Predictions of a model fitted to DFT (not calculations):

We ran ML-r²SCAN+rVV10 with HSE06 band edges on cubic ScB12(110) deposited on cubic C(100) (remark: this method failed a lab check) and found that its electron Schottky barrier is 4.43 eV.
When a film of tetragonal ZrO2(100) on rhombohedral GaBO3(10-14) is calculated with ML-r²SCAN+rVV10 with HSE06 band edges, the VBO (ZrO2 − GaBO3) is 0.81 eV.
We ran ML-r²SCAN+rVV10 on CP2O2I2 [P212121] and found that its predicted E_gap is 3.01 eV.
We ran ML-r²SCAN on Mg3NiPt2In3 [P-62m] and found that its bulk modulus K is 98 GPa.
We ran ML-r²SCAN+rVV10 with HSE06 band edges on TiSi2(111) (Fddd) deposited on tetragonal BaWO4(001) (remark: this method failed a lab check) and found that its electron Schottky barrier is 1.58 eV.
When the (100) surface plane of UBaRb2Se4 [P2/m] is calculated with ML-r²SCAN+rVV10, the surface energy σ is 0.46 J/m^2.
When amorphous Hf0.48Al0.28Ti0.24O1.86 is calculated with ML-r²SCAN with HSE06's shift (remark: a learned potential made the glass; this method failed a lab check), the predicted Tauc-plot optical bandgap is 4.31 eV.
We ran ML-r²SCAN on Ca8Al3Zn3AsPt12 [I4mm] and found that its enthalpy of formation is -0.98 eV per atom.
When SnNi2Sr [P63/mmc] is calculated with ML-r²SCAN, the predicted E_gap is 0.00 eV.
When TaN(11-20) (P-62m) deposited on tetragonal ZrSiO4(110), coincidence cell 2 is calculated with ML-r²SCAN+rVV10 with HSE06 band edges (remark: this method failed a lab check), the electron Schottky barrier is 2.91 eV.
We ran ML-r²SCAN on ordered Bi6W0.5Mo1.5SeO18 [P1] and found that its low-frequency dielectric constant is 41.0.
When Cr3SrSb4 [Fmmm] is calculated with ML-r²SCAN, the bulk modulus K is 49.1 GPa.
We ran ML-r²SCAN+rVV10 with HSE06 band edges on Cmmm Ta5B6(111) on C2/m As2Te3(001) (remark: this method failed a lab check) and found that its electron Schottky barrier is 0.18 eV.
When C14H15IO2 [P21] is calculated with ML-r²SCAN+rVV10, the hole mass is 8.1 m₀.
When Zn_Al in Al3CuSb2Te2 [P-4m2] is calculated with ML-HSE (remark: further charges may be stable), the transition level ε(0/1+) measured from the VBM is 0.01 eV.
We ran ML-r²SCAN on amorphous Bi0.45Zr0.37Ta0.18O1.865 (remark: a learned potential made the glass) and found that its zero-frequency dielectric constant is 25.2.
When the (0001) surface plane of Zn2Cu2Mg3P4 [P-3m1] is calculated with an ML model of the study of adsorption in HSE06 (starting from r²SCAN's structures), the CO adsorption energy (HSE06) is -0.37 eV.
We ran ML-r²SCAN+rVV10 with HSE06 band edges on cubic YP(100) deposited on monoclinic YTaO4(010) (remark: this method failed a lab check) and found that its electron Schottky barrier is 0.90 eV.
We ran ML-r²SCAN on amorphous SiO2/HfO2 with a dipole layer of Th oxide (3.6×10¹⁴ cations/cm²) (remark: a learned potential made the glass; this method failed a lab check; the HfO2 is largely crystalline) and found that its ΔV_T is -0.413 V.
We ran ML-r²SCAN, quasi-harmonic to first order on Rh5Y3 [Cmcm] and found that its r²SCAN orientation-averaged coefficient of linear thermal expansion at 300 K is 9.9 10⁻⁶/K.
When Co2CuO4 [P2/m] is calculated with ML-r²SCAN, the mean κ_lat at 300 K with no phonon–isotope scattering (r2SCAN phonon BTE) is 24.8 W m⁻¹ K⁻¹.
When AlCuMo6 [P6/mmm] is calculated with ML-r²SCAN, the shear modulus is 106 GPa.
When TiHf2GeO8 [I-4] is calculated with ML-r²SCAN (remark: without LO-TO splitting), the highest optical phonon frequency at Γ is 785 1/cm.
When the (111) surface plane of ordered Sr3Sb1.5P0.5 [Ia-3] is calculated with ML-r²SCAN+rVV10, the E_vac − E_VBM is 3.13 eV.
We ran ML-r²SCAN+rVV10 on a hexagonal Sr(10-10)/orthorhombic PdSe2(001) stack (remark: this method failed a lab check) and found that its work of separation is 2.17 J/m^2.
When Sc7FeI12 [R-3c] is calculated with ML-HSE, the predicted E_gap is 0.61 eV.
When amorphous Te0.47Al0.45Zn0.08O1.695 is calculated with ML-r²SCAN+rVV10 (remark: a learned potential made the glass), the gravimetric density is 4.63 g/cm^3.
When the (11-2) surface plane of Cu2KAsS4 [Cm] is calculated with ML-r²SCAN+rVV10, the E_vac − E_VBM is 4.67 eV.
When WO3(010) with a RuAl(110) overlayer is calculated with ML-r²SCAN+rVV10 (remark: this method failed a lab check), the work of separation is 1.00 J/m^2.
When the (110) surface of Mn3Rh [Pm-3n] is calculated with ML-r²SCAN, the work function φ is 3.92 eV.
When the (112) surface of Mg13Sc2Be3ZnPd15 [P4mm] is calculated with an ML model of the study of adsorption in HSE06+D4 (starting from r²SCAN's structures), the hydrogen adsorption energy E_ads at the HSE06-D4 level is -0.73 eV.
We ran ML-r²SCAN+rVV10 on a tetragonal CuInS2(110)/cubic PbF2(111) stack (remark: this method failed a lab check) and found that its work of separation is 0.65 J/m^2.